| formula | space group | functional | result |
|---|---|---|---|
| La5Tl3 | I4/mcm | ML-DFT-r2SCAN | opaque-surface solar absorptance α_sol 42 % |
| K2CaMgAs2 | P-4m2 | ML-r2SCAN+rVV10 shifted to the HSE06 gap | n_c(589 nm) 2.8 |
| cubic magnesium stannide (110) on an orthorhombic zinc monoarsenide (010) substrate | - | ML-r2SCAN+rVV10 with HSE06 band edges | band offset CBM(Mg2Sn) − CBM(ZnAs) -0.4 eV |
| As2PdSn3Sr3 | P-62m | ML-DFT-r2SCAN | unscreened free-carrier plasma energy ħω_p 3.8 eV |
| AgCs2NbSe4 | Fddd | ML-r2SCAN+rVV10 | phonon free energy at 1000 K -530 meV atom⁻¹ |
| MgAl2TiO6 | Pna21 | ML-r2SCAN+rVV10 | C66 100 GPa |
| CrPt2Zn | I4/mmm | ML-DFT-r2SCAN | unscreened free-carrier plasma energy ħω_p 3.5 eV |
| F26Ir7KNp | P2/m | ML-r2SCAN+SOC | conduction band spin-splitting energy 0 meV |